Estimated by a model fitted to DFT

crystal  theory  remark  result
Fm-3m PbS (100) on top of F-43m VFeSb (110)  ML-estimated r²SCAN+rVV10  -  work of separation per unit area 1.61 J m-2
P6_3/mmc AuSn (10-11) on top of Fm-3m SrSe (100)  ML-estimated r²SCAN+rVV10  this method failed a lab check: work of separation  work of separation per unit area 0.74 J m-2
F-43m GaP (110) on top of I4/mmm Ba2ZnN2 (001)  ML-estimated r²SCAN+rVV10  -  work of separation per unit area 0.87 J m-2
Fd-3m LaRu2 (111) on top of R-3c Zr3O (0001)  ML-estimated r²SCAN+rVV10  -  work of separation per unit area 2.83 J m-2
Pmmn RuB2 (110) on top of P-4m2 Si3Ge (110) [diamond structure (100)]  ML-estimated r²SCAN+rVV10  this method failed a lab check: work of separation  work of separation per unit area 2.57 J m-2
C2/m AlNbO4 (001) on top of Pm-3m SrTiO3 (100)  ML-estimated r²SCAN+rVV10  -  work of separation per unit area 1.93 J m-2
Pnma Nd2S3 (101) on top of P6_3/m PrBr3 (10-10)  ML-estimated r²SCAN+rVV10  -  work of separation per unit area 0.31 J m-2
Cu3Au(111) on AlN(11−20) (wurtzite structure)  ML-estimated r²SCAN+rVV10  this method failed its lab check  interface separation energy 1.63 J m-2
P6_3/mmc Mg (10-10) on top of C2/m ZnV2O6 (10-1)  ML-estimated r²SCAN+rVV10  this method failed a lab check: work of separation  work of separation per unit area 2.28 J m-2
Cu (111) coating on orthorhombic perovskite-structured LaInO3 (100)  ML-estimated r²SCAN+rVV10  this method failed a lab check: a work of adhesion's change between two substrates  interface separation energy 1.27 J m-2
C2/m NbSb2 (10-1) on top of Fm-3m Rh (100)  ML-estimated r²SCAN+rVV10  -  work of separation per unit area 2.99 J m-2
P-3m1 TiSe2 (0001) on top of P4_2/mnm CrO2 (101)  ML-estimated r²SCAN+rVV10  -  work of separation per unit area 0.62 J m-2
Al3Sc (111) coating on fluorite-structured CeO2 (111)  ML-estimated r²SCAN+rVV10  this method failed a lab check: a work of adhesion's change between two substrates  interface separation energy 1.89 J m-2
P-6m2 MoP (10-11) on top of P6_3/mmc Ru2B3 (10-10)  ML-estimated r²SCAN+rVV10  -  work of separation per unit area 4.3 J m-2
I4_1/amd YSi2 (001) on top of Im-3m Nb (100)  ML-estimated r²SCAN+rVV10  -  work of separation per unit area 4.19 J m-2
Fm-3m PbF2 (110) on top of Pnma AlO2H (100)  ML-estimated r²SCAN+rVV10  -  work of separation per unit area 0.48 J m-2
I4/mcm W5Si3 (101) on top of Fm-3m Co (111)  ML-estimated r²SCAN+rVV10  -  work of separation per unit area 4.53 J m-2
Fm-3m Ag (110) on top of I4/mmm Pt2Si (112)  ML-estimated r²SCAN+rVV10  -  work of separation per unit area 2.55 J m-2
Fm-3m ScSb(100) on Fm-3m Cu(110)  ML-estimated r²SCAN+rVV10  -  work of separation per unit area 1.84 J m-2
Pnma PtSi (101) on top of I-42d AgGaS2 (110)  ML-estimated r²SCAN+rVV10  this method failed a lab check: work of separation  work of separation per unit area 1.27 J m-2
Pm-3m SrTiO3 (100) on top of Ibam SiSe2 (010)  ML-estimated r²SCAN+rVV10  -  work of separation per unit area 0.36 J m-2
Pnma Ni2Si (101) on top of Fm-3m Pb (111)  ML-estimated r²SCAN+rVV10  -  work of separation per unit area 2.08 J m-2
P-6m2 TaN (10-10) on top of Fd-3m Bi2Ru2O7 (100)  ML-estimated r²SCAN+rVV10  -  work of separation per unit area 1.01 J m-2
Cmcm TaB (010) on top of P6/mmm BaAg5 (11-21)  ML-estimated r²SCAN+rVV10  -  work of separation per unit area 2.72 J m-2